Machine-learning estimates, not calculations

Formula & Method & Remark & Work of separation [J/m²] \\
\hline
P63/mmc La(0001) on I-42d MgGeP2(110) & ML-r²SCAN+rVV10 & this method failed a lab check: work of separation & 2.41 \\